Formula  Space group  Case  Method  Remark  Result
Rb2MgTiGeP4  I-42d  -  ML-HSEsol  -  predicted energy band gap 1.64 eV
film of VRh on AlN(10-10)  -  -  ML-r2SCAN with HSE06 band edges  this method failed a lab check  n-SBH 2.74 eV
amorphous Ge20Sb47Se26Te7  -  -  ML-r2SCAN with HSE06's shift  a learned potential made the glass; this method failed a lab check  predicted Tauc optical gap 0.37 eV
BaPdTeO6  #149  C at the O position (C(O))  ML-r2SCAN with HSE06 band edges  further charges may be stable  (0/−) charge transition level above the VBM 2.71 eV